Predictions of a model fitted to DFT for possibly hypothetical materials (not simulated directly):

With ML-DFT (r2SCAN), we obtain for ZrAl2 in P6/mmm an E_coh per atom of 4.82 eV/atom.